## monoclinic MoNiRu in P2_1/m, no. 11
ML-r2SCAN results
K_0: 278 GPa

## monoclinic Bi2Pd8Sb in C2/m, no. 12
ML-r2SCAN results
K_0: 132 GPa

## CrOs3B8 in P63/mmc
ML-r2SCAN results
K_0: 322 GPa

## Sc4Te4Se in C2/m
ML-r²SCAN+rVV10 results
K_0: 54 GPa

## AcPaMo2O8 in I-4
ML-r²SCAN+U results
K_0: 157 GPa

## rhombohedral F6Te3Y in R-3m, no. 166
ML-r2SCAN results
K_0: 33.9 GPa

## CaPdAu4In2 in R-3m
ML-r2SCAN results
K_0: 84 GPa

## orthorhombic AgBa4Pt3 in Pmm2, no. 25
ML-r2SCAN results
K_0: 39.4 GPa

## tetragonal BGaMgN4P in I-4, no. 82
ML-r2SCAN results
K_0: 208 GPa

## tetragonal Mg2PdRh in P4/mmm, no. 123
ML-r2SCAN results
K_0: 117 GPa

## orthorhombic C3Ta2Zr in Immm, no. 71
ML-r2SCAN results
K_0: 305 GPa

## monoclinic Ga3Mg3Zn in C2/m, no. 12
ML-r2SCAN results
K_0: 58 GPa

## orthorhombic AlPd3Rh2 in Cmmm, no. 65
ML-r2SCAN results
K_0: 203 GPa

## monoclinic Al11IrMg17 in Cm, no. 8
ML-r2SCAN results
K_0: 57 GPa

## hexagonal N7Ta11 in P6/mmm, no. 191
ML-r2SCAN results
K_0: 314 GPa

## triclinic AgInSSe3Zn2 in P1, no. 1
ML-r²SCAN+rVV10 results
K_0: 62 GPa